Machine-learning estimates, not calculations

We ran ML-estimated HSE06 on Ba on Al's site next to Hf on Al's site in theta-Al2O3 [C2/m] (remark: shallow levels aren't counted) and found that its trap level Et − Ev (+/2+) is 0.7 eV.
We ran surrogate HSE06 on substitutional titanium on the gallium site paired with substitutional boron on the gallium site in wurtzite gallium nitride [P6₃mc, hexagonal] (remark: shallow levels aren't counted) and found that its trap level Et − Ev (0/+) is 2.8 eV.